Machine-learning estimates, not calculations

compound; method; remark; work of separation [J/m²]
cubic HfO₂(111)/TbVO₄(100) junction; ML-r²SCAN+rVV10; -; 1.39
Fd-3m YRh2(100) on C2221 Y3TaO7(010); ML-r²SCAN+rVV10; this method failed a lab check: work of separation; 2.38
cubic La(100)/LaTaO₄(001) junction; ML-r²SCAN+rVV10; this method failed a lab check: work of separation; 1.3
CaSc₂O₄(001)/SiC(100) [F4̄3m] junction; ML-r²SCAN+rVV10; -; 2.06